1. Th3SiBi2 (F-43m, No. 216): ML-r²SCAN bulk modulus 75 GPa